Machine-learning estimates, not calculations

Crystal  Space group  System  Method  Remark  Result
silicon-I  -  Ge_Si–Sc_Si center  ML-predicted HSE06  shallow levels aren't counted  (+/0) level relative to the valence band maximum 0.09 eV
m-hafnium oxide  -  Mo_Hf–H_i center  ML-predicted HSE06  -  pairing energy (Fermi level at the host's own trapped hole's level, isolated defects minus complex) -0.36 eV
wurtzite ZnO  P63mc  Sn on Zn's site next to Y on Zn's site  surrogate HSE06  -  pairing energy (neutral defects, isolated defects minus complex) -0.03 eV
diamond-cubic carbon  -  diffusion of the Hf_C-V_C complex, neutral charge state  ML-r2SCAN  -  migration barrier 9.52 eV
wurtzite AlN  P63mc  vacancy of N next to interstitial C  surrogate HSE06  -  pairing energy (V_N• + C_i′ → (V_N–C_i)×, isolated defects minus complex) 3.09 eV
theta-alumina  -  Lu_Al–K_i center  surrogate HSE06  -  pairing energy (neutral defects, isolated defects minus complex) 0.16 eV
zinc-blende silicon carbide  -  N_C–S_C center  ML-HSE06  -  pairing energy (N_C• + S_C•• + 2 e⁻ → (N_C–S_C)•, isolated defects minus complex) -0.11 eV
Si3N4  P63/m  Zn migration by the interstitial mechanism, β-phase, charge +1  ML-r2SCAN  -  migration barrier 0.11 eV
HZO  Pc  N_O–Mn_i center, alloy in an ordered configuration  ML-predicted HSE06  shallow levels aren't counted  (-/2-) level relative to the valence band maximum 4.73 eV
wurtzite gallium nitride  P63mc  W_Ga–Be_i center  surrogate HSE06  shallow levels aren't counted  (2+/+) level's depth below the conduction band minimum 0.59 eV
germanium-I  -  Ba_Ge–Cl_i center  ML-estimated HSE06  -  pairing energy (Ba_Ge× + Cl_i• → (Ba_Ge–Cl_i)•, isolated defects minus complex) 1.08 eV
rutile GeO2  P42/mnm  Be on Ge's site next to interstitial Co  ML-HSE06  shallow levels aren't counted  (3+/2+) level relative to the valence band maximum 0.09 eV
monoclinic zirconia  -  N_i migration, 1+ charge state  ML-estimated r2SCAN  -  migration barrier 2.45 eV
zircon-type ZrSiO4  -  diffusion of the As_O-V_O complex, 3+ charge state  ML-r2SCAN  -  migration barrier 2.54 eV
zinc-blende CdTe  F-43m  Ge on Cd's site next to In on Cd's site  ML-predicted HSE06  -  pairing energy (Ge_Cd•• + In_Cd• → (Ge_Cd–In_Cd)•••, isolated defects minus complex) -0.46 eV
cubic zinc selenide  -  In_Zn–Cu_i center  estimated HSE06  shallow levels aren't counted  (2+/0) level relative to the valence band maximum 1.85 eV
bixbyite indium oxide  Ia-3  As_In–N_O center  ML-estimated HSE06  -  pairing energy (neutral defects, isolated defects minus complex) 1.85 eV
zinc-blende InP  F-43m  Al on In's site next to Ga on P's site  estimated HSE06  shallow levels aren't counted  (+/0) level's depth below the conduction band minimum 0.8 eV
hexagonal boron nitride  -  Co_i–Li_i center  ML-predicted HSE06  -  pairing energy (Co_i•• + Li_i• → (Co_i–Li_i)•••, isolated defects minus complex) -1.65 eV
beta-gallium oxide  C2/m  Mo_Ga–Si_Ga center  ML-estimated HSE06  -  pairing energy (Mo_Ga••• + Si_Ga• → (Mo_Ga–Si_Ga)••••, isolated defects minus complex) -0.87 eV
quartz (silica)  P3221  V_O–Cu_i center  estimated HSE06  -  pairing energy (V_O•• + Cu_i• → (V_O–Cu_i)•••, isolated defects minus complex) -1.45 eV
fluorite-type calcium fluoride  -  Br_i migration, 1- charge state  surrogate HSE06  -  migration barrier 0.89 eV
zinc-blende gallium phosphide  F-43m  S_P–Be_i center  ML-estimated HSE06  shallow levels aren't counted  (3+/+) level relative to the valence band maximum 0.56 eV